Estimates for ideal, clean interfaces

## Pd4S(001) [P-42_1c] grown on NbGa3(112) [I4/mmm]
ML-estimated r2SCAN+rVV10 results
interfacial work of separation: 3.7 J m-2

## CuAu3(111) [Pm-3m] grown on Ge2ON2(100) [Cmc2_1]
ML-estimated r2SCAN+rVV10 results
remark: this method failed a lab check: work of separation
interfacial work of separation: 2.2 J m-2

## Pt(001) on BaF2(110) (fluorite structure)
ML-estimated r2SCAN+rVV10 results
remark: this method failed a lab check: a work of adhesion's change between two substrates
interfacial work of separation: 0.5 J m-2

## Pt3Sn(111) on LaScO3(100) (orthorhombic perovskite structure)
ML-estimated r2SCAN+rVV10 results
remark: this method failed a lab check: a work of adhesion's change between two substrates
interfacial work of separation: 1.2 J m-2

## Ta5Si3(110) [I4/mcm] grown on InBi(001) [P4/nmm]
ML-estimated r2SCAN+rVV10 results
interfacial work of separation: 2.2 J m-2

## R-3m Ge4As2Te7(0001) on R-3m Sb2Te2Se(0001)
ML-estimated r2SCAN+rVV10 results
interfacial work of separation: 0.3 J m-2

## ZnIn2Se4(100) [I-4] grown on InGaP2(100) [P-4m2] [zincblende (110)]
ML-estimated r2SCAN+rVV10 results
interfacial work of separation: 0.7 J m-2

## In(001) [I4/mmm] grown on TiO2(101) [P4_2/mnm]
ML-estimated r2SCAN+rVV10 results
remark: this method failed a lab check: work of separation
interfacial work of separation: 0.6 J m-2

## P-6m2 InSe(0001) on Pnma BaCu2S2(101)
ML-estimated r2SCAN+rVV10 results
interfacial work of separation: 0.4 J m-2

## TaB2(10-11) [P6/mmm] grown on BN(110) [F-43m]
ML-estimated r2SCAN+rVV10 results
remark: this method failed a lab check: work of separation
interfacial work of separation: 1.2 J m-2

## Be(10-11) [P6_3/mmc] grown on NdOCl(001) [P4/nmm]
ML-estimated r2SCAN+rVV10 results
remark: this method failed a lab check: work of separation
interfacial work of separation: 0.3 J m-2

## TaP(103) [I4_1md] grown on CoSi2(111) [Fm-3m]
ML-estimated r2SCAN+rVV10 results
interfacial work of separation: 2.2 J m-2

## RuO2(100) [P4_2/mnm] grown on TlInS2(10-12) [P6_3/mmc]
ML-estimated r2SCAN+rVV10 results
remark: this method failed a lab check: work of separation
interfacial work of separation: 0.7 J m-2

## RbN3(100) [I4/mcm] grown on SrTa2O6(101) [Pnma]
ML-estimated r2SCAN+rVV10 results
interfacial work of separation: 0.7 J m-2

## TaB(010) [Cmcm] grown on Tm(10-10) [P6_3/mmc]
ML-estimated r2SCAN+rVV10 results
interfacial work of separation: 3.9 J m-2

## Fddd TiGe2(111) on P4/mbm Ta3B2(100)
ML-estimated r2SCAN+rVV10 results
interfacial work of separation: 3.8 J m-2

## TaO2(101) [P4_2/mnm] grown on NaHF2(01-12) [R-3m]
ML-estimated r2SCAN+rVV10 results
remark: this method failed a lab check: work of separation
interfacial work of separation: 1.3 J m-2

## ThN(100) [Fm-3m] grown on MoTe2(0001) [P6_3/mmc]
ML-estimated r2SCAN+rVV10 results
remark: this method failed a lab check: work of separation
interfacial work of separation: 1.1 J m-2

## Tl(0001) on Al2O3(0001) (corundum type)
ML-estimated r2SCAN+rVV10 results
remark: this method failed a lab check: a work of adhesion's change between two substrates
interfacial work of separation: 0.6 J m-2

## HoHg(110) [Pm-3m] grown on Ti3O(0001) [P-31c]
ML-estimated r2SCAN+rVV10 results
interfacial work of separation: 3.1 J m-2

## TiIr3(100) [Pm-3m] grown on ZrSe3(101) [P2_1/m]
ML-estimated r2SCAN+rVV10 results
remark: this method failed a lab check: work of separation
interfacial work of separation: 2.9 J m-2

## ZrSiS(001) [P4/nmm] grown on KAlF4(001) [P4/mbm]
ML-estimated r2SCAN+rVV10 results
remark: this method failed a lab check: work of separation
interfacial work of separation: 0.2 J m-2

## Pnnm CuSe2(101) on Pm-3m RuAl(100)
ML-estimated r2SCAN+rVV10 results
interfacial work of separation: 4 J m-2

## Mo5Si3(110) [I4/mcm] grown on MgCN2(01-12) [R-3m]
ML-estimated r2SCAN+rVV10 results
remark: this method failed a lab check: work of separation
interfacial work of separation: 1.1 J m-2

## TiSe2(0001) [P-3m1] grown on PbS(100) [Fm-3m]
ML-estimated r2SCAN+rVV10 results
remark: this method failed a lab check: work of separation
interfacial work of separation: 0.4 J m-2

## ZrTe3(001) [P2_1/m] grown on Mo2GaC(0001) [P6_3/mmc]
ML-estimated r2SCAN+rVV10 results
interfacial work of separation: 2.2 J m-2

## YPd3(100) [Pm-3m] grown on ScSb(100) [Fm-3m]
ML-estimated r2SCAN+rVV10 results
interfacial work of separation: 3 J m-2

## Ta(110) [Im-3m] grown on MoS2(0001) [P6_3/mmc]
ML-estimated r2SCAN+rVV10 results
remark: this method failed a lab check: work of separation
interfacial work of separation: 1.8 J m-2

## Co2AlSi2(01-11) [P-3m1] grown on MnAs(10-10) [P6_3/mmc]
ML-estimated r2SCAN+rVV10 results
interfacial work of separation: 2 J m-2

## P6/mmm NbAu2(11-20) on P63/mmc Be(0001)
ML-estimated r2SCAN+rVV10 results
interfacial work of separation: 3.8 J m-2

## ZrGe2(010) [Cmcm] grown on Nb(110) [Im-3m]
ML-estimated r2SCAN+rVV10 results
interfacial work of separation: 4.5 J m-2

## Pt(001) on N-ended TaN(0001) (tungsten carbide structure)
ML-estimated r2SCAN+rVV10 results
remark: this method has passed no lab check, and failed one on pairs that react
interfacial work of separation: 2.8 J m-2